Ru(0001) on TiSi-ended Ti5Si3(10−11) (Mn5Si3 structure) by ML-r2SCAN+rVV10 (remark: this method failed a lab check) => separation work 4.56 J/m²
Sb (0001) coating on rock salt-type NaCl (110) by ML-r2SCAN+rVV10 (remark: this method failed a lab check) => separation work 0.23 J/m²
Ga (010) coating on shcherbinaite-type V₂O₅ (001) by ML-r2SCAN+rVV10 (remark: this method failed a lab check) => separation work 1.07 J/m²
Sb (0001) coating on delafossite-type PtCoO₂ (112̄0) by ML-r2SCAN+rVV10 (remark: this method failed a lab check) => separation work 1.12 J/m²